Calculated results with some random noise added

[approximate HSE06] monoclinic HfO2 (P2_1/c), Sr–La defect pair (SrHf–LaHf) (remark: the host may rearrange around La_Hf–Sr_Hf(0); the host may rearrange around Sr_Hf(0)): binding energy (positive if they attract) (between neutral defects) = 0.74 eV
[approximate HSE06] 4H-CSi, vacancy–P defect pair (VC–PC): binding energy (positive if they attract) (P_C(+1) + v_C(-2) → P_C–v_C(-1)) = 2.13 eV